Approximate values from a learned model for known or invented materials (not first-principles results).

Formula & Functional & Remark & Mass density [g/cc] \\
\hline
amorphous SiO2-Y2O3-Nb2O5-Al2O3 (molar ratio 81.7:7.1:5.9:5.3) & ML-r2SCAN+rVV10 & a learned potential made the glass & 2.89 \\
amorphous S45Si25Ge20Se10 & ML-r2SCAN+rVV10 & a learned potential made the glass & 2.73 \\
amorphous HfO2-BaO-SiO2 (molar ratio 52:29:19) & ML-r2SCAN+rVV10 & a learned potential made the glass & 6.65 \\
amorphous MgO-GeO2 (molar ratio 87:13) & ML-r2SCAN+rVV10 & a learned potential made the glass & 3.31 \\